Estimates for ideal, clean interfaces

Formula & Theory & Remark & Result \\
\hline
Si (110) on top of Pr$_2$O$_2$Se (01$\bar{1}$1) & estimated r2SCAN+rVV10 & - & work per unit area to separate the interface into two free surfaces 1.42 J/m^2 \\
Au (111) bonded to LaAlO$_3$ (10$\bar{1}$4) & estimated r2SCAN+rVV10 & this method failed a lab check: a work of adhesion's change between two substrates & reversible work per unit area to separate the interface into two free surfaces 0.78 J/m^2 \\
LaTe (100) on top of Nb$_5$Si$_3$ (110) & estimated r2SCAN+rVV10 & - & work per unit area to separate the interface into two free surfaces 1.96 J/m^2 \\
Re (0001) bonded to N-terminated Ta$_2$N (11$\bar{2}$1) & estimated r2SCAN+rVV10 & this method has passed no lab check, and failed one on pairs that react & reversible work per unit area to separate the interface into two free surfaces 3.58 J/m^2 \\
K (110) bonded to Si$_2$N$_2$O (010) & estimated r2SCAN+rVV10 & this method failed its lab check & reversible work per unit area to separate the interface into two free surfaces 1.21 J/m^2 \\
bcc W (110) on top of GdGaO$_3$ (100) & estimated r2SCAN+rVV10 & this method failed a lab check: work of separation & work per unit area to separate the interface into two free surfaces 2.3 J/m^2 \\
LaSb (100) on top of NbB$_2$ (0001) & estimated r2SCAN+rVV10 & - & work per unit area to separate the interface into two free surfaces 2.47 J/m^2 \\
Cr$_3$C$_2$ (001) on top of Sc$_2$Si$_2$O$_7$ (110) & estimated r2SCAN+rVV10 & this method failed a lab check: work of separation & work per unit area to separate the interface into two free surfaces 1.57 J/m^2 \\
Ti (0001) on top of LaNi$_2$ (100) & estimated r2SCAN+rVV10 & - & work per unit area to separate the interface into two free surfaces 3.65 J/m^2 \\
Os (0001) on top of Sc$_3$InN (111) & estimated r2SCAN+rVV10 & - & work per unit area to separate the interface into two free surfaces 4.4 J/m^2 \\
YH$_2$ (111) on top of HoTe (100) & estimated r2SCAN+rVV10 & - & work per unit area to separate the interface into two free surfaces 1 J/m^2 \\
Pm-3m TbMg(111) on Cmcm CaTi2O4(001) & estimated r2SCAN+rVV10 & - & work per unit area to separate the interface into two free surfaces 2.18 J/m^2 \\
ZrTe (10$\bar{1}$1) on top of CdCl$_2$ (0001) & estimated r2SCAN+rVV10 & this method failed a lab check: work of separation & work per unit area to separate the interface into two free surfaces 0.94 J/m^2 \\
WSe$_2$ (0001) on top of XeF$_4$ (10$\bar{2}$) & estimated r2SCAN+rVV10 & - & work per unit area to separate the interface into two free surfaces 0.2 J/m^2 \\
TaRu (110) on top of BaNb$_7$O$_9$ (001) & estimated r2SCAN+rVV10 & - & work per unit area to separate the interface into two free surfaces 2.41 J/m^2 \\
CuPd (110) bonded to Sc$_2$Si$_2$O$_7$ (110) & estimated r2SCAN+rVV10 & this method failed a lab check: a work of adhesion's change between two substrates & reversible work per unit area to separate the interface into two free surfaces 0.96 J/m^2 \\
Ti$_3$Ge (110) on top of Cr (100) & estimated r2SCAN+rVV10 & - & work per unit area to separate the interface into two free surfaces 2.85 J/m^2 \\
Na$_2$Se (111) on top of Ge$_4$As$_2$Te$_7$ (0001) & estimated r2SCAN+rVV10 & - & work per unit area to separate the interface into two free surfaces 0.25 J/m^2 \\
P6/mmm LaZn5(11-21) on R-3m PtCoO2(0001) & estimated r2SCAN+rVV10 & - & work per unit area to separate the interface into two free surfaces 4.89 J/m^2 \\
CoGe$_2$ (110) on top of In (101) & estimated r2SCAN+rVV10 & - & work per unit area to separate the interface into two free surfaces 1.93 J/m^2 \\
P63/mmc CuS(0001) on C2/m Sc2Si2O7(110) & estimated r2SCAN+rVV10 & this method failed a lab check: work of separation & work per unit area to separate the interface into two free surfaces 0.61 J/m^2 \\
K$_2$PtS$_2$ (011) on top of rhombohedral MoS$_2$ (0001) & estimated r2SCAN+rVV10 & - & work per unit area to separate the interface into two free surfaces 0.34 J/m^2 \\
W$_5$Si$_3$ (100) on top of TiSe (10$\bar{1}$0) & estimated r2SCAN+rVV10 & - & work per unit area to separate the interface into two free surfaces 1.55 J/m^2 \\
CoAl (110) bonded to NbO (110) & estimated r2SCAN+rVV10 & this method has passed no lab check, and failed one on pairs that react & reversible work per unit area to separate the interface into two free surfaces 2.93 J/m^2 \\